Properties predicted by machine learning (not first-principles results).

Calculations on ordered BaAu2Ga1.5Al0.5 (No. 115) with ML-r²SCAN yield an ω_p of 4.26 eV.